A fitted model's guesses for known or invented materials (not calculations)

Q: What does an ML model of a learned potential give for a-Sr–Si–Ta–O–N (22 at.% Sr, 15.7 at.% Si, 4.7 at.% Ta, 42.6 at.% O and 15 at.% N)?
A: The mass density ρm is 4.4 g/cm^3.

Q: What does an ML model of a learned potential give for amorphous Al49Y31Ta20 oxynitride with 12% N?
A: The mass density ρm is 5.1 g/cm^3.

Q: What does an ML model of a learned potential give for a-Ta–Si–Y–Ti–O–N (13.3 at.% Ta, 11.1 at.% Si, 9.7 at.% Y, 1.8 at.% Ti, 44.8 at.% O and 19.2 at.% N)?
A: The mass density ρm is 5.7 g/cm^3.

Task: estimate the ML model of a learned potential result for a-Al31Ta5.4Mg1.9O61.8.
Answer: mass density ρm 4.0 g/cm^3

Q: What does an ML model of a learned potential give for amorphous S67La33 oxynitride with 29% N?
A: The mass density ρm is 4.3 g/cm^3.

Q: What does an ML model of a learned potential give for a-TeSe (atomic ratio Te:Se = 76:24)?
A: The mass density ρm is 5.5 g/cm^3.

Q: What does an ML model of a learned potential give for amorphous Si11Ga7S73Hg9?
A: The mass density ρm is 2.6 g/cm^3.

Task: estimate the ML model of a learned potential result for a-AsTe (atomic ratio As:Te = 8:92).
Answer: mass density ρm 5.8 g/cm^3

Task: estimate the ML model of a learned potential result for a-Si–Sr–Sc–O–N (21.9 at.% Si, 19.7 at.% Sr, 2.2 at.% Sc, 35.5 at.% O and 20.8 at.% N).
Answer: mass density ρm 3.7 g/cm^3

Task: estimate the ML model of a learned potential result for a-GeAsSbTe (atomic ratio Ge:As:Sb:Te = 6:6:8:80).
Answer: mass density ρm 5.8 g/cm^3

Q: What does an ML model of a learned potential give for amorphous Al54Si25Ta21 oxide?
A: The mass density ρm is 3.8 g/cm^3.

Q: What does an ML model of a learned potential give for amorphous Y57As30Ta13 oxynitride with 23% N?
A: The mass density ρm is 5.4 g/cm^3.

Q: What does an ML model of a learned potential give for a-Al<sub>2</sub>O<sub>3</sub>-SiO<sub>2</sub>-Sc<sub>2</sub>O<sub>3</sub> (37.4 mol% SiO<sub>2</sub> and 14.6 mol% Sc<sub>2</sub>O<sub>3</sub>, balance Al<sub>2</sub>O<sub>3</sub>)?
A: The mass density ρm is 2.9 g/cm^3.

Task: estimate the ML model of a learned potential result for a-Si19.2Sr15.3La4.7O60.8.
Answer: mass density ρm 3.8 g/cm^3

Task: estimate the ML model of a learned potential result for amorphous Sc52Si48 oxynitride with 40% N.
Answer: mass density ρm 3.3 g/cm^3

Q: What does an ML model of a learned potential give for a-GaTeS (atomic ratio Ga:Te:S = 12:53:35)?
A: The mass density ρm is 4.8 g/cm^3.